Approximate values: calculated results with some random noise added.

Note on the Cu2O(111)/CaCrO4(110) heterojunction: conduction offset (film less substrate) with approximate r²SCAN+rVV10 with HSE06 band edges is about 0.8 eV.
Within approximate r2SCAN, the segregation energy (from the interior of Si0.75Ge0.25) for the Si0.75Ge0.25/Si(001) heterostructure with an interfacial Ge or Si atom replaced by S (1.69×10¹⁴ per cm²) (remark: the alloy is an ordered stand-in) comes to about 0.07 eV.
Question: For the La(Zr)–Y(Zr) center in zircon-type ZrSiO4 (remark: a lower state of La_Zr–Y_Zr(+1) may be missing), what is the binding energy (positive if they attract) (Fermi level at the valence band's top) in approximate HSE06? Answer: 0.05 eV.
As for Sn on Si's site next to Zr on Si's site in alpha-quartz SiO2 (P3221), the binding energy (positive if they attract) (Fermi level at mid-gap) with approximate HSE06 comes out at -0.2 eV.
Turning to the S-doped a-Ti0.50(Si,Ge)0.50/Si0.5Ge0.5 contact (wide sample 3, dopant on Si site 2 in plane 3, coordination: 3 Ge + 1 Si), the approximate HSE06 with spin–orbit coupling shift of the electron barrier amounts to about -0.4 eV.
Next is the KH(110)/trigonal Si3N4(10-10) heterojunction, where approximate r²SCAN+rVV10 with HSE06 band edges puts the conduction offset (film less substrate) at -1.29 eV.
The predicted transition level above valence band (+2/0) for the O(N)–F(i) center in gallium nitride (remark: O_N–F_i(+2) can rearrange into a lower defect), using approximate r2SCAN, is -0.51 eV.
For the migration barrier (in all three dimensions) of Mo diffusing interstitially in zinc blende ZnS (F-43m, neutral charge state) (remark: At the highest saddle the closed shell isn't the lowest electronic state; If the spin changes on the way, to 4 unpaired electrons, the barrier in r2SCAN could be as low as 0.73 eV; If the spin changes on the way, to 4 unpaired electrons, the barrier in HSE06 could be as low as 0.77 eV; If the spin changes on the way, to 2 unpaired electrons, the barrier in r2SCAN in the smaller cell could be as low as 1.20 eV), approximate HSE06 yields 1.94 eV.
Within the approximate r²SCAN+rVV10 with HSE06 band edges approximation, the electron barrier from the lower sheet into the upper for ZrSeS on MoS2 takes the value about -0.57 eV.
With approximate r²SCAN with HSE06 band edges, the hole barrier for β-Ga2O3(001) with a NbS overlayer (remark: this method failed its lab check) is 5.04 eV.
For reference, the approximate r²SCAN+rVV10 with HSE06 band edges valence offset (film less substrate) for 4H SiC(11-20) on P21 HfZrO4(001) [ferroelectric hafnia (100)] is 3.09 eV.
Using approximate r²SCAN+rVV10 with HSE06 band edges, we find that the electron barrier from the lower sheet into the upper for a SnS2/GeI2 heterobilayer is -1.09 eV.
According to approximate HSE06, the transition level above valence band (+1/0) for the Cd(Ga)–Cd(Ga) center in gallium nitride equals 0.32 eV.
